Estimated by a model fitted to DFT

| crystal | symmetry | system | method | long-range migration barrier [eV] |
|---|---|---|---|---|
| SiC | P63mc | Na migration by the vacancy mechanism, 4H, on Si's site, paired with a vacancy of Si, charge +1 | estimated r2SCAN | 4.96 |